Estimates, from a fitted model

Columns: ML-estimated conduction-band effective mass [m_e]; ML-estimated incompressibility [GPa]; ML-estimated volume per atom [Å³ per atom]; ML-estimated fundamental band gap [electron-volts]
tantalum tetrabromide 1.7, 16.3, 29, 1.6
Tl2TcI6 0.9, 16.0, 37, 1.3
Rb2TeSe4 0.48, 16.3, 33, 1.6
Rb2P2S6 1.2, 12.2, 27, 2.9
CaSnP2 0.27, 49.4, 26, 1.5
Ba2ZnP2 0.52, 42.6, 29, 1.3
YbGaBe3O6 19, 169, 9.5, 4.1
HgSb2Se4 0.25, 29.9, 27, 1.1